compound & theory & remark & electron barrier from the first layer into the second [eV] \\
\hline
BaHf0.75Ti0.25O3/Ba0.5Pb0.5Hf0.25Sn0.75O3 on BaSn0.75Ge0.25O3(001) & an ML model of a dielectric-dependent hybrid+SOC & this method failed a lab check & 0.10 \\
interface of Pb$_{0.5}$Ca$_{0.5}$HfO$_{3}$ with SrHf$_{0.25}$Zr$_{0.75}$O$_{3}$ grown on PbHf$_{0.75}$Sn$_{0.25}$O$_{3}$(001) & an ML model of a dielectric-dependent hybrid+SOC & this method failed a lab check & 0.16 \\
interface of β-AlGa$_{0.5}$In$_{0.5}$O$_{3}$ with β-Ga$_{1.5}$In$_{0.5}$O$_{3}$ grown on β-Al$_{1.25}$In$_{0.25}$Ga$_{0.5}$O$_{3}$(010) & an ML model of a dielectric-dependent hybrid+SOC & this method failed a lab check & -0.53 \\
interface of lead metastannate with Pb$_{0.5}$Ca$_{0.5}$SnO$_{3}$ grown on SrZr$_{0.75}$Ti$_{0.25}$O$_{3}$(001) & an ML model of a dielectric-dependent hybrid+SOC & this method failed a lab check & 0.36 \\